Within an ML model of a learned potential, amorphous Si55Sr29Sc9Ta7 oxynitride with 37% N is found to have a mass density (ρ) of 3.83 g/cc. Within ML-r²SCAN+rVV10, Se12H12GdNaO12 (C2221) is found to have an enthalpy of formation of -0.97 eV per atom. a-W47Te19Se34 was studied in ML-r²SCAN with HSE06's shift (remark: a learned potential made the glass; this method failed a lab check), where its predicted E_g (Tauc) equals 1.81 eV. A phosphorus-on-zinc antisite defect in ZnAl14P16 (I-42m) was studied in ML-HSE06 hybrid DFT (remark: further charges may be stable), where its (1+/0) charge transition level above the VBM equals 1.42 eV. Within ML-r²SCAN with HSE06's shift, a-(HfO2)0.77(MgO)0.23 (remark: a learned potential made the glass; this method failed a lab check) is found to have a predicted E_g (Tauc) of 5.57 eV. Bi2HgS4 (C2/m) was studied in ML-r²SCAN+rVV10, where its valence-band hole effective mass equals 0.85 m₀. Within ML-r2SCAN meta-GGA, RuAl7Cu4 (P-1) is found to have a plasma energy ħω_p of 4.38 eV. an In0.1875Ga0.8125Sb/InP heterostructure (substrate: In0.25Al0.75As(001)) was studied in ML-HSE06+SOC (remark: this method failed a lab check), where its CBO (InP − In0.1875Ga0.8125Sb) equals -0.31 eV. the a-SiO2/a-HfO2 interface with Ce–Sc oxide interlayer (cation ratio 75:25) was studied in ML-r2SCAN meta-GGA (remark: a learned potential made the glass; this method failed a lab check; the HfO2 is largely crystalline), where its threshold-voltage change (ΔV_TH) equals -0.438 V. Within ML-r2SCAN meta-GGA, amorphous Fe58Co34Zr4B4 alloy (remark: a learned potential made the glass) is found to have a mass density (ρ) of 7.92 g/cc. Within ML-r²SCAN+rVV10, Pnma PtSi(011) on P-43m Cu3VSe4(100), fit 2 (remark: this method failed a lab check) is found to have a work of separation of 0.94 J/m^2. Er2Si2O7 (P42/m) was studied in ML-r²SCAN+rVV10, where its average electron effective mass equals 0.58 m₀.